| Crystal | Space group | System | Theory | Ionization potential [eV] |
|---|---|---|---|---|
| HgCdTe<sub>2</sub> (mercury cadmium telluride) | I-42d | (1 0 1) surface, from the bulk band edges | ML-r2SCAN | 5.30 |
| CdHgSe<sub>2</sub> (cadmium mercury selenide) | I-42d | (1 1 1) surface, from the bulk band edges | ML-HSE06 | 5.97 |
| Ba<sub>2</sub>ZnF<sub>6</sub> (barium zinc fluoride) | Cmce | (1 0 0) surface, from the bulk band edges | ML-r2SCAN | 7.45 |
| BaBeO<sub>7</sub>P<sub>2</sub>(0 1 0) surface | P-1 | from the bulk band edges | ML-HSE06 | 8.42 |
| AlBCaO<sub>4</sub>(0 1 0) surface | Ccc2 | from the bulk band edges | ML-r2SCAN | 6.58 |
| RaBe2Si2O7 | Pmn21 | (120) surface, from the bulk band edges | ML-r2SCAN | 7.16 |
| Si37C35 | P3m1 | (11-20) surface, from the bulk band edges | ML-r2SCAN | 5.45 |
| Al2W3N6 | P63/mcm | (21-32) surface, from the bulk band edges | ML-HSE06 | 4.14 |
| Rb6Nb3BiCl13F8 | P1 | (1-10) surface, from the bulk band edges | ML-HSE06 | 5.45 |
| CsScS<sub>2</sub> (cesium scandium sulfide) | P6<sub>3</sub>/mmc | (11-22) surface, from the bulk band edges | ML-HSE06 | 4.63 |
| LiBaAs (lithium barium arsenide) | Pnma | (0 0 1) surface, from the bulk band edges | ML-HSE06 | 2.21 |
| Ba<sub>2</sub>MnLa<sub>6</sub>S<sub>12</sub> (barium manganese lanthanum sulfide) | R-3 | (10-11) surface, from the bulk band edges | ML-HSE06 | 5.71 |
| Cu<sub>2</sub>CoScO<sub>5</sub> (copper cobalt scandium oxide) | P2<sub>1</sub> | (0 0 1) surface, from the bulk band edges | ML-HSE06 | 6.98 |
| CaPdS<sub>2</sub> (calcium palladium sulfide) | Cmcm | (1 1 0) surface, from the bulk band edges | ML-HSE06 | 4.73 |
| LaHfTaO6 | P312 | (2-1-12) surface, from the bulk band edges | ML-r2SCAN | 7.37 |
| Zr2OS3 | C2/m | (100) surface, from the bulk band edges | ML-HSE06 | 6.92 |
| AsCrTe(2 1 0) surface | P2<sub>1</sub>3 | from the bulk band edges | ML-HSE06 | 5.20 |
| Ca<sub>2</sub>SrO<sub>3</sub> (calcium strontium oxide) | P-3m1 | (0001) surface, from the bulk band edges | ML-r2SCAN | 3.35 |
| ZnSnO<sub>3</sub> (zinc tin oxide) | R-3 | (11-23) surface, from the bulk band edges | ML-HSE06 | 8.50 |
| AtFr<sub>2</sub>O<sub>6</sub>Rb<sub>3</sub>(1 0 -1) surface | C2/m | from the bulk band edges | ML-r2SCAN | 3.53 |
| AlBaO<sub>6</sub>TiY(0 1 0) surface | Pc | from the bulk band edges | ML-r2SCAN | 6.15 |
| Rb2Ga2O(FeO3)2 | P21/c | (111) surface, from the bulk band edges | ML-r2SCAN | 5.30 |
| K2TcCOBr5 | Pnma | (011) surface, from the bulk band edges | ML-HSE06 | 6.55 |
| Rb2PtCl6(110) surface | No. 225 | from the bulk band edges | ML-HSE06 | 8.12 |